* orthorhombic Mn2Al9 (Cmcm, orthorhombic): ML-r²SCAN minimum unscreened ħω_p over polarizations 2.11 eV